Estimates for ideal, clean interfaces

ML-predicted r²SCAN+rVV10 run on LaTaO4 (001) (P2_1/c)/Sr3V2O8 (01-12) (R-3m) junction finished: ideal work of separation = 1.86 J/m2